# Approximate values from a learned model for real and hypothetical materials

Q: What does an ML model of a dielectric-dependent hybrid + SOC give for YGaO3/Na0.5Ag0.5SbO3 on PbSnO3(001) (remark: this method failed a lab check)?
A: The hole barrier from the first layer into the second is -0.66 eV.

Q: What does an ML model of a dielectric-dependent hybrid + SOC give for NaTaO3/Ba0.5Pb0.5SnO3 on La0.5Bi0.5ScO3(001) (remark: this method failed a lab check)?
A: The hole barrier from the first layer into the second is -0.15 eV.

Task: estimate the ML model of a dielectric-dependent hybrid + SOC result for the Ba0.5Sr0.5TiO3/La0.5Bi0.5In0.5Lu0.5O3 heterojunction, pseudomorphic on Ba0.5Pb0.5Hf0.25Sn0.75O3(001) (remark: this method failed a lab check).
Answer: hole barrier from the first layer into the second -0.38 eV

Q: What does an ML model of a dielectric-dependent hybrid + SOC give for La0.5Y0.5Ga0.5Lu0.5O3/KTaO3 on BaTiO3(001) (remark: this method failed a lab check)?
A: The hole barrier from the first layer into the second is 0.24 eV.

Q: What does an ML model of a dielectric-dependent hybrid + SOC give for YLuO3/AgNbO3 on YLuO3(001) (remark: this method failed a lab check)?
A: The hole barrier from the first layer into the second is -0.46 eV.

Q: What does an ML model of a dielectric-dependent hybrid + SOC give for the β-Al1.25Ga0.75O3/β-Al0.75In0.5Ga0.75O3 heterojunction, pseudomorphic on β-Al0.5Ga1.5O3(−201) (remark: this method failed a lab check)?
A: The hole barrier from the first layer into the second is -0.63 eV.

Task: estimate the ML model of a dielectric-dependent hybrid + SOC result for the PbZrO3/Ca0.5Pb0.5SnO3 heterojunction, pseudomorphic on Ba0.5Pb0.5SnO3(001) (remark: this method failed a lab check).
Answer: hole barrier from the first layer into the second 0.24 eV

Task: estimate the ML model of a dielectric-dependent hybrid + SOC result for the LaIn0.5Y0.5O3/La0.5Y0.5ScO3 heterojunction, pseudomorphic on K0.5Na0.5TaO3(001) (remark: this method failed a lab check).
Answer: hole barrier from the first layer into the second 0.01 eV

Q: What does an ML model of a dielectric-dependent hybrid + SOC give for the LaAl0.5Ga0.5O3/PbHfO3 heterojunction, pseudomorphic on SrTiO3(001) (remark: this method failed a lab check)?
A: The hole barrier from the first layer into the second is -0.88 eV.

Q: What does an ML model of a dielectric-dependent hybrid + SOC give for the LaScO3/PbZr0.5Sn0.5O3 heterojunction, pseudomorphic on LaInO3(001) (remark: this method failed a lab check)?
A: The hole barrier from the first layer into the second is -0.63 eV.

Task: estimate the ML model of a dielectric-dependent hybrid + SOC result for β-Al0.5In0.25Ga1.25O3/β-Al1.25In0.5Ga0.25O3 on β-Al0.75In0.25GaO3(001) (remark: this method failed a lab check).
Answer: hole barrier from the first layer into the second 0.18 eV

Q: What does an ML model of a dielectric-dependent hybrid + SOC give for the PbZr0.25Ge0.75O3/PbSnO3 heterojunction, pseudomorphic on PbGeO3(001) (remark: this method failed a lab check)?
A: The hole barrier from the first layer into the second is 0.22 eV.

Q: What does an ML model of a dielectric-dependent hybrid + SOC give for SrSnO3/Y0.5Bi0.5Sc0.25Lu0.75O3 on PbZr0.25Hf0.75O3(001) (remark: this method failed a lab check)?
A: The hole barrier from the first layer into the second is -1.57 eV.

Task: estimate the ML model of a dielectric-dependent hybrid + SOC result for the Sr0.5Pb0.5Hf0.75Sn0.25O3/SrHfO3 heterojunction, pseudomorphic on KNbO3(001) (remark: this method failed a lab check).
Answer: hole barrier from the first layer into the second 1.12 eV

Q: What does an ML model of a dielectric-dependent hybrid + SOC give for PbTiO3/LaAl0.75Sc0.25O3 on NdScO3(001) (remark: this method failed a lab check)?
A: The hole barrier from the first layer into the second is 1.12 eV.

Task: estimate the ML model of a dielectric-dependent hybrid + SOC result for the β-Al1.5In0.5O3/β-Ga2O3 heterojunction, pseudomorphic on β-Al1.5Ga0.5O3(010) (remark: this method failed a lab check).
Answer: hole barrier from the first layer into the second -0.16 eV